Estimates, from a fitted model

Columns: ML-estimated Debye temperature [K]; ML-estimated enthalpy of formation [eV/atom]; ML-estimated bulk modulus [GPa]
LaCd₃Ir₄O₁₂: 343 -1.39 187
CaSnGe₃: 262 -0.34 57
Sc2Ni3Al: 413 -0.59 127
Fe₂.₉₂Ge₁.₀₂Te₁.₉S₀.₁: 214 -0.17 43.4
ZrSnAu2: 165 -0.56 128
Ba₀.₀₇Pb₃Sr₀.₉₃: 135 -0.43 36.6
SrCrFeAs₂: 252 -0.63 60
ZrCoRu₂N: 407 -0.61 244
LaGePd₃: 222 -0.85 110
ErIr₂Ge₂: 256 -0.79 166
PdAs3: 283 -0.23 102
Fe₀.₉₄Ga₀.₀₆Br₂ [P3̄m1]: 159 -0.83 18.9
Cs₂Pd₃Se₄: 126 -0.78 19.6
NbHf: 164 -0.07 127
LuSi₃: 405 -0.38 100
SrCa2As2: 267 -1.33 38.0